Q: What does ML-r²SCAN+rVV10 with HSE06 band edges give for BaTiF6(11-20) deposited on ZnTe(110)?
A: The valence band lineup (film measured from the substrate) is -5.7 eV.

Task: estimate the ML-r²SCAN+rVV10 with HSE06 band edges result for InSe(0001) [P63/mmc] deposited on BAsO4(100).
Answer: valence band lineup (film measured from the substrate) 5.7 eV

Task: estimate the ML-r²SCAN+rVV10 with HSE06 band edges result for BaF2(111) deposited on TiO2(112) [I41/amd], coincidence cell 2.
Answer: valence band lineup (film measured from the substrate) -2.1 eV

Task: estimate the ML-r²SCAN+rVV10 with HSE06 band edges result for P-4m2 Si3Ge(112) [diamond structure (110)] on P21/c As2S3(010).
Answer: valence band lineup (film measured from the substrate) 1.1 eV

Q: What does ML-r²SCAN+rVV10 with HSE06 band edges give for BaSiN2(010) deposited on MgMoN2(0001)?
A: The valence band lineup (film measured from the substrate) is -2.2 eV.

Task: estimate the ML-r²SCAN+rVV10 with HSE06 band edges result for Pnma LaInO3(001) on Pm-3m SrTiO3(100), fit 3.
Answer: valence band lineup (film measured from the substrate) 0.0 eV

Q: What does ML-r²SCAN+rVV10 with HSE06 band edges give for RbBr(100) deposited on Ba2CaWO6(001)?
A: The valence band lineup (film measured from the substrate) is -0.3 eV.

Task: estimate the ML-r²SCAN+rVV10 with HSE06 band edges result for LaOBr(001) deposited on RbErS2(0001) (remark: 4f levels left out).
Answer: valence band lineup (film measured from the substrate) -4.5 eV

Q: What does ML-r²SCAN+rVV10 with HSE06 band edges give for P63/mmc LaSeF(0001) on Fm-3m SrS(100)?
A: The valence band lineup (film measured from the substrate) is 0.4 eV.

Task: estimate the ML-r²SCAN+rVV10 with HSE06 band edges result for K3P(0001) deposited on GaAs(110), coincidence cell 2.
Answer: valence band lineup (film measured from the substrate) 0.9 eV

Task: estimate the ML-r²SCAN+rVV10 with HSE06 band edges result for CaCN2(11-20) deposited on Lu2O3(100).
Answer: valence band lineup (film measured from the substrate) 1.3 eV

Q: What does ML-r²SCAN+rVV10 with HSE06 band edges give for Cu2ZnSiS4(010) deposited on Rb3As(110) [Fm-3m]?
A: The valence band lineup (film measured from the substrate) is -1.5 eV.